Estimated by a model fitted to DFT

Q: What does ML-predicted HSE06 give for a nearest-neighbor pair of a Li interstitial and Se at a N site in zinc-blende BN?
A: The binding energy, neutral complex from neutral partners is 2.55 eV.